- Ni8Si in I4/mmm, (211) surface: ML-DFT (r2SCAN) work function 4.59 eV
- CuSbP₂S₆ in No. 148: ML-DD-r²SCANH with spin-orbit coupling predicted band gap 2.34 eV